Estimates, from a fitted model

Columns: ML-estimated band gap [eV]; ML-estimated bulk modulus [GPa]; ML-estimated thermal conductivity [W/(cm K)]; ML-estimated melting point [K]; ML-estimated nanoindentation hardness [GPa]
Ba2.9O6RhScSr0.1, 2.50 118 0.0151 1918 7.5
Y2O2.2Se0.8, 3.71 121 0.070 2353 6.3
YTl9S6, 1.25 25.1 0.0055 896 0.69
barium calcium zinc arsenide Ba0.2Ca0.8Zn2As2, 0.93 59 0.0253 1502 3.53
lithium lead selenide Li4PbSe3, 1.85 35.4 0.0139 1208 1.35
La2MnZn0.03Co0.97O6 (space group P21/c), 1.18 156 0.0273 1865 8.4
LaSbTe2O, 0.64 44.1 0.0119 1244 1.75
NdPbCuS3, 1.69 52 0.0078 1284 1.93
indium tin selenide In4SnSe7, 1.76 29.3 0.0078 1062 1.58
RbHo(CrO4)2, 2.45 44.4 0.0273 1299 3.69
InAs2Se4Cl, 1.73 23.7 0.0071 749 0.93
Pb0.4Ca0.3Sr0.288Eu0.012MoO4, 3.48 74 0.0187 1451 3.46
SnS0.05Te0.95, 0.24 37.7 0.0221 1018 0.57
TeAsI, 1.28 21.7 0.0128 621 1.02
Cs2KSb, 1.17 13.9 0.0053 843 0.61
Ge0.3Sn0.7Se, 0.92 35.7 0.0088 905 0.90